Machine-learning estimates, not calculations

formula; system; functional; migration energy [eV]
HfO2; interstitial I [+1], polar orthorhombic; ML-predicted HSE06; 1.27